Estimates from a network trained on simulations (not first-principles results).

At the ML-DFT (r2SCAN) level, Ga₄Si₃N₈ (space group P3m1) shows a clamped-ion dielectric permittivity ε(∞) of 4.8.

At the ML-DFT (r2SCAN) level, TcBe₄Ca₂As₅ (space group C2/c) shows an εs of 22.

At the ML-r²SCAN+rVV10 level, a-Na₃₁.₆Al₁₁.₁Sc₁₀O₄₇.₄ (remark: a learned potential made the glass) shows a modulus of elasticity in tension of 62 GPa.

At the ML model of a learned potential level, amorphous Se88La12 oxide shows a mass density ρm of 3.9 g/cm³.